1. P63/m Si3N4(11-20) on I4/mcm Cr5B3(101): ML-r2SCAN+rVV10 (remark: this method failed a lab check) work of separation 3.92 J/m^2
2. CdTe(110)/tetragonal GeO2(100) stack, coincidence cell 2: ML-r2SCAN+rVV10 (remark: this method failed a lab check) work of separation 0.32 J/m^2